Estimates, from a fitted model

Columns: ML-estimated average volume per atom [Å^3]; ML-estimated formation energy [eV/atom]
CoUAsO, 15.4 -1.72
ThTePb, 30 -1.00
ThNi2N0.05P1.95, 15.0 -1.05
NpBa3O2F5, 18.3 -3.88
ULiO3, 12.6 -3.18
Zn3USe6, 25 -0.96